<!-- Fe₂Zr₂O₇ ML-estimated band gap: 2.0 electron volts -->
W₄Mo₂Ga₂CdS₁₆ is characterized by an ML-estimated band gap energy of 1.41 electron volts.
fwiw the ML-estimated highest Raman-active frequency of Y₂La₂Se is 5.4 THz
SrCuSe0.96S0.04F is characterized by an ML-estimated bandgap of 2.75 eV.